Values estimated by a neural network for materials that may not exist (not simulated directly).

[ML-r²SCAN] Sc4Ni3Cu2 [C2/m]: interband ε2 (3 eV) = 12.9